{"formula": "ScEuN2", "sg": "R-3m, No. 166", "xc": "ML-r2SCAN+rVV10", "largest atomic moment [μB]": 6.2}
{"formula": "Bi2CrS4", "sg": "P3", "xc": "ML-r2SCAN+rVV10", "largest atomic moment [μB]": 3.03}